Rough figures, taken from calculations and perturbed at random

Task: estimate the approximate HSE06 result for a single Cd atom replacing Ga immediately neighbouring a single Li interstitial in wurtzite GaN.
Answer: E_B (neutral) 3.4 eV

Task: estimate the approximate HSE06 result for a complex of Y occupying one Ti site and Nb occupying one Ti site at nearest-neighbour separation in anatase TiO2 (I41/amd).
Answer: binding energy (positive if they attract) (Nb_Ti(+1) + Y_Ti(-1) → Nb_Ti–Y_Ti(0)) 0.46 eV

Q: What does approximate HSE06 give for the first-neighbour pair formed by substitutional Ga on the Al site and Ti occupying one Al site in wurtzite AlN?
A: The complex binding energy with E_F at mid-gap is -0.03 eV.

Task: estimate the approximate HSE06 result for B substituting for Si in the first coordination shell of a vacancy left by a missing Si atom in 4H-SiC (remark: B_Si–v_Si(0) can rearrange into a lower defect; B_Si–v_Si can rearrange into a lower defect; v_Si can rearrange into a lower defect).
Answer: stabilization energy of the pair in B_Si(0) + v_Si(0) → B_Si–v_Si(0) 0.68 eV

Task: estimate the approximate HSE06 result for the nearest-neighbour pair of S substituting for O and substitutional Cu on the Zn site in wurtzite ZnO (remark: Cu_Zn–S_O can rearrange into a lower defect).
Answer: complex binding energy for total charge 0 0.18 eV

Q: What does approximate HSE06 give for the Be_B-V_As pair in cubic BAs (remark: Be_B–v_As can rearrange into a lower defect; v_As(+1) can rearrange into a lower defect)?
A: The binding energy with the Fermi level at the valence band's top is 1.39 eV.

Task: estimate the approximate HSE06 result for a nearest-neighbor pair of interstitial hydrogen and chlorine on the oxygen site in β-Ga2O3.
Answer: Fermi-level-dependent binding energy at the host's own trapped hole's level 0.01 eV

Task: estimate the approximate HSE06 result for the Na_Ca-F_i complex in CaF2 (Fm-3m).
Answer: binding energy for Na_Ca(-1) + F_i(0) → Na_Ca–F_i(-1) 0.23 eV

Q: What does approximate HSE06 give for substitutional hafnium on the indium sublattice next to molybdenum in place of one indium atom in c-In2O3?
A: The association energy for Hf_In(+1) + Mo_In(+2) → Hf_In–Mo_In(+3) is -0.73 eV.

Task: estimate the approximate HSE06 result for Hf on the Si site paired with a missing O atom in low quartz (SiO2) (remark: Hf_Si–v_O(+2) may not be converged).
Answer: binding energy (positive if they attract) (Hf_Si(0) + v_O(+2) → Hf_Si–v_O(+2)) 1.34 eV

Q: What does approximate HSE06 give for O on the C sublattice in the first coordination shell of the As-on-C substitution in C (Fd-3m) (remark: As_C–O_C(0) has rearranged away from the named sites)?
A: The binding energy for As_C(+1) + O_C(-1) → As_C–O_C(0) is 3.73 eV.

Q: What does approximate HSE06 give for a complex of silicon on the lanthanum site and a vacancy on the lanthanum site in hexagonal La2O3 (remark: Si_La–v_La can rearrange into a lower defect)?
A: The binding energy (attraction positive) for Si_La(+1) + v_La(-3) → Si_La–v_La(-2) is 0.83 eV.